Surrogate-model predictions

[ML-r2SCAN+rVV10] MgB2(0001) (P6/mmm)/Fe4N(111) (Pm-3m): work of separation W_sep = 5.88 J m⁻²
[ML-r2SCAN+rVV10] Pd3Sn(110) (Pm-3m)/Hf5Ge3(10-11) (P63/mcm): work of separation W_sep = 3.99 J m⁻²
[ML-r2SCAN+rVV10] Aem2 Ta3S2(010) on I4/mmm TiH2(112): work of separation W_sep = 1.35 J m⁻²
[ML-r2SCAN+rVV10] AlTi4N3(0001) (P63/mmc)/Ti3Ge(110) (I-4): work of separation W_sep = 4.03 J m⁻²
[ML-r2SCAN+rVV10] CdTe(111)A (F-43m)/SrSi6N8(010) (Imm2): work of separation W_sep = 0.93 J m⁻²
[ML-r2SCAN+rVV10] Na2HgO2(110) (I4/mmm)/CdTe(110) (F-43m): work of separation W_sep = 0.33 J m⁻²
[ML-r2SCAN+rVV10] Pnma Ru2Si(100) on P-6m2 WC(10-10): work of separation W_sep = 5.03 J m⁻²
[ML-r2SCAN+rVV10] Al(110) (Fm-3m)/Nb3Te(100) (Pm-3n): work of separation W_sep = 3.21 J m⁻²
[ML-r2SCAN+rVV10] Ru(0001) (P63/mmc)/KErS2(10-11) (R-3m) (remark: this method failed a lab check: work of separation): work of separation W_sep = 1.34 J m⁻²
[ML-r2SCAN+rVV10] K2Te(110) (Fm-3m)/LaYO3(100) (Pnma): work of separation W_sep = 0.86 J m⁻²
[ML-r2SCAN+rVV10] V6C5(0001) (P3112)/ZrRu(111) (Pm-3m): work of separation W_sep = 4.45 J m⁻²
[ML-r2SCAN+rVV10] Ta(110) on top of Ni2B(112) (remark: this method has passed no lab check, and failed one on pairs that react): work of separation W_sep = 5.06 J m⁻²